# Machine-learning estimates for known or invented materials (not calculations)

At the ML-r2SCAN+rVV10 level, glassy Te-Ge-Sb (34 at.% Ge and 8 at.% Sb, balance Te) (remark: a learned potential made the glass) shows a ρ of 5.59 g/cm^3.
At the ML-r2SCAN+rVV10 level, the CsTb₂Ag₃Te₅(130) surface (Cmcm, no. 63) shows a γ_surf of 0.47 J/m2.
According to ML-HSE06, Sr₄Dy₇LuSn₄C₄ (P4/mmm, no. 123) (remark: 4f levels left out) has a predicted VBM–CBM gap of 0.00 eV.
At the ML-r2SCAN with HSE06 band edges level, a substitutional lithium impurity at the zinc site in SrZn₂(AsO₄)₂ (P2₁/c, no. 14) (remark: further charges may be stable) shows a (1−/0) thermodynamic transition level above the valence band edge of 1.78 eV.
According to ML-HSE06 + SOC, In₀.₈₁₂₅Al₀.₁₈₇₅As/In₀.₁₂₅Ga₀.₈₇₅As₀.₆₈₇₅Sb₀.₃₁₂₅ (substrate: AlSb(001)) (remark: this method failed a lab check) has an electron barrier from the first layer into the second layer of 0.01 eV.
According to ML-r2SCAN+rVV10, glassy Hf-Nb-Y-Zr-O (cation ratio Hf:Nb:Y:Zr = 34:33:25:8) (remark: a learned potential made the glass) has an E of 116 GPa.
According to ML-r2SCAN, the (110) surface of AgBa4Sn2ON5 (P1) has a γ_surf of 0.67 J/m2.
At the ML-r2SCAN with HSE06 band edges level, a phosphorus-on-boron antisite defect in Al₁₄In₃BTe₉P₁₂ (P2/m, no. 10) (remark: further charges may be stable) shows a (1−/0) thermodynamic transition level above the valence band edge of 1.45 eV.
According to ML-HSE06 + SOC, Al0.25Ga0.75As0.5P0.5/Sn on Ge(110) (remark: this method failed a lab check) has a hole barrier from the first layer into the second layer of -1.01 eV.
At the ML-r2SCAN+rVV10 level, glassy Al₁₇.₂Si₁₃B₁₁.₇O₃₅.₄N₂₂.₆ (remark: a learned potential made the glass) shows an E of 139 GPa.
According to ML-r2SCAN+rVV10 with HSE06 band edges, the Y(101̄0)/1L HfS₂ contact (remark: this method failed a lab check) has an n-type Schottky barrier of 0.38 eV.
At the ML-r2SCAN with HSE06 band edges level, S vacancy in Ac3BiS3 (R3c) (in the growth that favours it most) (remark: further charges may be stable) shows a midgap formation energy of 0.54 eV.